Estimates from a network trained on simulations.

With ML-r2SCAN+rVV10, we obtain for Mg(0001) on ZnO(11−20) (wurtzite structure) (remark: this method failed a lab check) a contact angle of 11 degrees. Calculations on a Ta(110)/N-terminated TaN(0001) (tungsten carbide structure) stack with ML-r2SCAN+rVV10 (remark: this method failed a lab check) yield a contact angle of 3 degrees. With ML-r2SCAN+rVV10, we obtain for Pd(001) on Sr2TiO4(001) (K2NiF4 structure) (remark: this method failed a lab check) a contact angle of 114 degrees. Calculations on In(101) on B-ended ReB2(0001) (rhenium diboride structure) with ML-r2SCAN+rVV10 (remark: this method failed a lab check) yield a contact angle of 10 degrees.